Estimates for ideal, clean interfaces

Fm-3m Au(111) on Pm-3m CoAl(110) / ML-r²SCAN+rVV10 / work of separation (WoS) 2.89 J/m2
Fm$\bar{3}$m Ag (110)/Cmcm TiSi$_{2}$ (021) interface / ML-r²SCAN+rVV10 / work of separation (WoS) 1.96 J/m2
P2$_{1}$/m MoTe$_{2}$ (001)/Fm$\bar{3}$m PbTe (110) interface / ML-r²SCAN+rVV10 (remark: this method failed a lab check: work of separation) / work of separation (WoS) 0.38 J/m2
Ta-ended CuAl2-structured Ta$_{2}$B (001) with a Hf (0001) overlayer / ML-r²SCAN+rVV10 (remark: this method has passed no lab check, and failed one on pairs that react) / interfacial cleavage energy 4.14 J/m2
Fe(110) on N-ended MoN(11−20) (δ-MoN structure) / ML-r²SCAN+rVV10 (remark: this method has passed no lab check, and failed one on pairs that react) / interfacial cleavage energy 2.64 J/m2
TaN-ended ε-Fe2N-structured Ta$_{2}$N ($\bar{1}$2$\bar{1}$1) with a Ti (0001) overlayer / ML-r²SCAN+rVV10 (remark: this method has passed no lab check, and failed one on pairs that react) / interfacial cleavage energy 4.46 J/m2
TiO$_{2}$ (110) (brookite type) with an Al$_{3}$Sc (111) overlayer / ML-r²SCAN+rVV10 (remark: this method failed a lab check: a work of adhesion's change between two substrates) / interfacial cleavage energy 1.6 J/m2
I$\bar{4}$2d CuGaTe$_{2}$ (110)/Fm$\bar{3}$m PbSe (110) interface / ML-r²SCAN+rVV10 / work of separation (WoS) 0.78 J/m2
ilmenite-structured MgTiO$_{3}$ (10$\bar{1}$4) with an In (101) overlayer / ML-r²SCAN+rVV10 (remark: this method failed a lab check: a work of adhesion's change between two substrates) / interfacial cleavage energy 0.47 J/m2
Pm$\bar{3}$m TmMg (100)/Cmc2$_{1}$ Ca$_{3}$Ti$_{2}$O$_{7}$ (100) interface / ML-r²SCAN+rVV10 (remark: this method failed a lab check: work of separation) / work of separation (WoS) 2.07 J/m2
P$\bar{3}$m1 MgBr$_{2}$ (0001)/Fm$\bar{3}$m KH (100) interface / ML-r²SCAN+rVV10 / work of separation (WoS) 0.14 J/m2
Mo(110) on WB(112) (α-MoB structure) / ML-r²SCAN+rVV10 (remark: this method has passed no lab check, and failed one on pairs that react) / interfacial cleavage energy 5.01 J/m2
Fm$\bar{3}$m InTe (111)/Pm$\bar{3}$n Nb$_{3}$Sn (100) interface / ML-r²SCAN+rVV10 / work of separation (WoS) 2.37 J/m2
P$\bar{3}$m1 Ti$_{2}$O (01$\bar{1}$1)/Fm$\bar{3}$m Au (110) interface / ML-r²SCAN+rVV10 / work of separation (WoS) 3 J/m2
Pm-3m SrTl(100) on P4/mmm SrNb4O6(001) / ML-r²SCAN+rVV10 / work of separation (WoS) 2.37 J/m2
F$\bar{4}$3m GaAs (100)/P2$_{1}$/c Ca$_{3}$WO$_{6}$ (001) interface / ML-r²SCAN+rVV10 / work of separation (WoS) 1.49 J/m2
P6$_{3}$/mmc Cd (0001)/P6$_{3}$/mmc NiSb (10$\bar{1}$0) interface / ML-r²SCAN+rVV10 / work of separation (WoS) 1.11 J/m2
P$\bar{3}$m1 Ti$_{2}$O (0001)/Cc Ga$_{2}$Se$_{3}$ (010) interface / ML-r²SCAN+rVV10 (remark: this method failed a lab check: work of separation) / work of separation (WoS) 2.73 J/m2
Pm-3m TmTl(100) on Fd-3m Ti2C(100) / ML-r²SCAN+rVV10 / work of separation (WoS) 2.53 J/m2
P2$_{1}$/m TaSe$_{3}$ (10$\bar{1}$)/Pm$\bar{3}$m MgAu (111) interface / ML-r²SCAN+rVV10 / work of separation (WoS) 0.9 J/m2
R$\bar{3}$m SrCN$_{2}$ (11$\bar{2}$0)/Pmc2$_{1}$ ScAlN$_{2}$ (110) [wurtzite (10-10)] interface / ML-r²SCAN+rVV10 / work of separation (WoS) 1.33 J/m2
Co(0001) on Ta2C(01−11) (anti-CdI2 structure) / ML-r²SCAN+rVV10 (remark: this method has passed no lab check, and failed one on pairs that react) / interfacial cleavage energy 4.11 J/m2
Fm-3m Ag(111) on Pa-3 RuTe2(111) / ML-r²SCAN+rVV10 (remark: this method failed a lab check: work of separation) / work of separation (WoS) 1.45 J/m2
P4/mmm PdHg (101)/Immm Li$_{2}$PdO$_{2}$ (001) interface / ML-r²SCAN+rVV10 (remark: this method failed a lab check: work of separation) / work of separation (WoS) 0.63 J/m2
P6$_{3}$/mmc Ti (0001)/P4/nmm AgLaOS (001) interface / ML-r²SCAN+rVV10 (remark: this method failed a lab check: work of separation) / work of separation (WoS) 2.53 J/m2
P6$_{3}$/mmc Ti$_{2}$AlC (0001)/Pm$\bar{3}$m YZn (100) interface / ML-r²SCAN+rVV10 / work of separation (WoS) 3.52 J/m2
Fm$\bar{3}$m SnTe (100)/P2$_{1}$2$_{1}$2$_{1}$ BeO$_{2}$H$_{2}$ (001) interface / ML-r²SCAN+rVV10 / work of separation (WoS) 0.44 J/m2
Fm-3m GeTe(110) on P4/nmm LaOBr(001) / ML-r²SCAN+rVV10 / work of separation (WoS) 0.3 J/m2
P63/mmc BN(0001) on F-43m CuI(111)A / ML-r²SCAN+rVV10 / work of separation (WoS) 0.25 J/m2
I4$_{1}$/amd HfSiO$_{4}$ (100)/I4/mmm Dy$_{2}$O$_{2}$Te (101) interface / ML-r²SCAN+rVV10 / work of separation (WoS) 0.99 J/m2
P2$_{1}$/m MoTe$_{2}$ (001)/I4/mmm Mn$_{2}$Au (110) interface / ML-r²SCAN+rVV10 / work of separation (WoS) 0.99 J/m2
Fd$\bar{3}$m LaNi$_{2}$ (111)/Cmce Bi$_{2}$TeO$_{6}$ (110) interface / ML-r²SCAN+rVV10 (remark: this method failed a lab check: work of separation) / work of separation (WoS) 4.46 J/m2